{"compound": "TiAlN2O6F5", "space_group": "Pc", "system": "(010) surface, from the bulk band edges", "method": "ML-DFT-HSE06", "valence band maximum below the vacuum level [eV]": 10.34}
{"compound": "RuSiAsP", "space_group": "Pnma", "method": "ML-r²SCAN, quasi-harmonic to first order", "direction-averaged linear expansion coefficient α_L(300 K) computed with the r2SCAN functional [ppm/°C]": 5.7}
{"compound": "Ru2Co6InMg3La8", "space_group": "P-4m2", "method": "ML-DFT-r2SCAN", "intraband plasma frequency [eV]": 1.80}
{"compound": "a-Se-S-As-Ga (32 at.% S, 21 at.% As and 9 at.% Ga, balance Se)", "method": "an ML model of a learned potential", "density (d) [g/cm3]": 3.69}